| Compound | Space group | Theory | Elastic constant (C11) [GPa] |
|---|---|---|---|
| La₄Y₂Hf₄SnTe₃As₈ | Pmm2 | ML-DFT-r2SCAN | 149 |
| SrCu₄Ag | F4̄3m | ML-DFT-r2SCAN | 122 |
| NdSb₂Si₂ | I4/mmm | ML-DFT-r2SCAN | 111 |
| SrCoV₂O₈ | P3̄ | ML-r2SCAN+U | 85 |
| LaFeGeC | P2₁/m | ML-DFT-r2SCAN | 178 |
| La7YCo14Si5P14 | P4mm | ML-DFT-r2SCAN | 259 |
| BaSrLi₈B₂ | P6/mmm | ML-DFT-r2SCAN | 31 |
| (SbBr₄)(SbF₆) | P4/n | ML-r2SCAN+rVV10 | 32 |
| Bi₄Ti₂O₁₁ | P1̄ | ML-DFT-r2SCAN | 172 |
| Y₄AsCs₂Se | P2/m | ML-r2SCAN+rVV10 | 52 |
| LaRuP | P2₁3 | ML-DFT-r2SCAN | 145 |
| LiYb₆Cu₂₂ | Fm3̄m | ML-DFT-r2SCAN | 142 |